Machine-learning estimates, not calculations

{"formula": "HfO2", "sg": "Pca21", "case": "Ag on Hf's site next to As on Hf's site", "xc": "estimated HSE06", "remark": "shallow levels aren't counted", "ε(-4/-6) − E_V [eV]": 5.27}
{"formula": "orthorhombic YF3", "case": "Zr atom at an interstitial site with charge +2", "xc": "estimated HSE06", "diffusion barrier [eV]": 1.73}
{"formula": "cubic CaF2", "case": "nearest-neighbor pair of Te substituting for F and Cl in place of one F atom", "xc": "estimated HSE06", "remark": "shallow levels aren't counted", "+1/0 ionization level above the VBM [eV]": 4.15}
{"formula": "bixbyite Y2O3", "case": "nearest-neighbour pair of a single Fe interstitial and F at an interstitial site", "xc": "ML-HSE06", "fixed-charge binding energy for F_i(-1) + Fe_i(+1) → F_i–Fe_i(0) [eV]": 0.5}
{"formula": "h-BN", "sg": "P63/mmc", "case": "Na-on-B substitution next to Zn occupying one B site", "xc": "ML-estimated HSE06", "remark": "shallow levels aren't counted", "ε(-2/-3) − E_V [eV]": 4.07}
{"formula": "alpha-Al2O3", "sg": "R-3c", "case": "Si on Al's site next to interstitial Cl", "xc": "ML-predicted HSE06", "remark": "shallow levels aren't counted", "transition level above valence band (+1/0) [eV]": 4.04}
{"formula": "α-quartz GeO2", "sg": "P3_121, #152", "case": "migration of the vanadium interstitial, q=+3", "xc": "estimated r2SCAN meta-GGA", "migration barrier [eV]": 0.9}
{"formula": "monoclinic ZrO2", "case": "C on O's site next to interstitial Mn", "xc": "ML-HSE06", "remark": "shallow levels aren't counted", "+8/+7 thermodynamic level (from VBM) [eV]": 1.49}